ErH2/Si(110) interface by ML-r²SCAN with HSE06 band edges (remark: this method failed a lab check; 4f levels left out) -> electron Schottky barrier 0.33 eV
MnZn (P4/mmm) by ML-HSE06 -> estimated band gap E_g 0.00 eV
S-Sb-Te glass (17 at.% Sb and 11 at.% Te, balance S) by ML-r²SCAN+D3 (remark: a learned potential made the glass) -> ΔE_f -0.01 eV atom⁻¹
stannite Cu2BeSnS4, antimony-on-tin substitution (Sb_Sn) by ML-r²SCAN with HSE06 band edges (remark: further charges may be stable) -> E(1+/0) - E_VBM 0.49 eV
BiGaV2O8 (P-3m1) by ML-r2SCAN -> isotopically pure average lattice thermal conductivity at 300 K (r2SCAN, BTE) 2.23 W/m·K
Ti3Mn2Ge3 (P6_3/mcm, No. 193) by ML-r2SCAN -> estimated band gap E_g 0.00 eV
aluminum hafnium zirconium oxide glass (Hf/(Al+Hf+Zr) = 0.27, Zr/(Al+Hf+Zr) = 0.17) by ML-r²SCAN+rVV10 (remark: a learned potential made the glass) -> density 5.66 g/cm^3
Al2GeO4 (R3m), (10-17) surface, from the bulk band edges by ML-r2SCAN -> ionization potential 6.48 eV
Nb2AuB3 (Cmcm, No. 63) by ML-r2SCAN -> compression modulus 247 GPa
SrSnO3/K0.5Ag0.5Nb0.75Sb0.25O3 heterojunction grown on KTa0.5Sb0.5O3(001) by an ML model of a dielectric-dependent hybrid + spin-orbit coupling (remark: this method failed a lab check) -> valence band offset (SrSnO3 relative to K0.5Ag0.5Nb0.75Sb0.25O3) -0.75 eV
silicon lanthanum oxide glass (La/(Si+La) = 0.45) by ML-HSE06 (remark: a learned potential made the glass) -> estimated E_gap (incl. tail states) 5.77 eV
Fm-3m LiF(100) on I4/mmm Nd2O2Te(103) by ML-r²SCAN+rVV10 with HSE06 band edges (remark: 4f levels left out) -> valence band offset (LiF relative to Nd2O2Te) -5.73 eV
V4TiMg5 (I4/m, No. 87) by ML-r2SCAN -> ħω_p 2.36 eV
Ca3Pt2Ga9 (Immm, No. 71) by ML-r2SCAN -> shear modulus μ 51 GPa
YbSbS (P21/c), Br on S's site by ML-r²SCAN with HSE06 band edges (remark: further charges may be stable) -> E(0/1−) - E_VBM 0.77 eV
ordered K0.75Rb0.25In0.5Ga0.5O2 (P3, No. 143), strontium-on-rubidium substitution (Sr_Rb) by ML-r²SCAN with HSE06 band edges (remark: further charges may be stable) -> E(1+/0) - E_VBM 3.66 eV